Estimates for ideal, clean interfaces

Y(0001) on SrSnO3(001) (orthorhombic perovskite structure) | ML-predicted r²SCAN+rVV10 (remark: this method failed a lab check: a work of adhesion's change between two substrates) | ideal work of separation (W_sep): 4.36 J/m²